Estimates from a network trained on simulations for materials that may not exist:

| crystal | symmetry | method | result |
|---|---|---|---|
| KSn3As2 | P6/mmm | ML-r2SCAN meta-GGA | volume per atom 29.0 Å³ per atom |
| SrMnTaN3 | I4mm, No. 107 | ML-r2SCAN meta-GGA | energy of the lowest non-ferromagnetic order relative to the ferromagnetic state -132 meV per magnetic atom |
| RaIn2S4 | Cccm, No. 66 | ML-r²SCAN shifted to the HSE06 gap | V-number 16.2 |
| KMgMoF6 | Imma, No. 74 | ML-r²SCAN+U | conduction-band effective mass along c 0.95 m₀ |
| LiMnAu6 | Fm-3m | ML-r2SCAN meta-GGA | ε″ (interband, 3 eV) 9.1 |
| LaCo2Al | Pmmn, No. 59 | ML-r2SCAN meta-GGA | cohesive energy with SOC 4.39 eV per atom |
| PdO2 | Fd-3m | ML-r2SCAN meta-GGA | stiffness matrix element C44 64.0 GPa |
| MoAu2Pd | Ama2, No. 40 | ML-r2SCAN meta-GGA | width of the hyperbolic frequency range 0.000 eV |
| Ti3Pt | P6_322, No. 182 | ML-r2SCAN meta-GGA | unscreened Drude ħω_p 2.24 eV |
| Na3Y(PO4)2 | C2/m, No. 12 | ML-HSE06 hybrid DFT | predicted band gap including spin-orbit coupling 6.75 eV |
| La8Sc4Co6Si3Ge3 | P3m1 | ML-r2SCAN meta-GGA | σ_abs/V for a small spherical nanoparticle in water at λ = 400–700 nm 14.0 μm²/μm³ |
| Rb4ZnTe5 | C2/c, No. 15 | ML-r2SCAN meta-GGA | predicted bandgap volume deformation potential αV 0.41 eV |
| EuSrRhO4 | Pm-3m, No. 221 | ML-r2SCAN meta-GGA | magnon band width 8.9 meV |
| Hf4MgNiPd4Au10 | P4/mmm, No. 123 | ML-r2SCAN meta-GGA | predicted band gap including spin-orbit coupling 0.00 eV |
| Nd3AgCSe7 | P6_3, No. 173 | ML-r²SCAN shifted to the HSE06 gap | refractive index extrapolated to infinite wavelength 2.79 |
| MnCu3 | P-6m2, No. 187 | ML-r2SCAN meta-GGA | magnon band width 130 meV |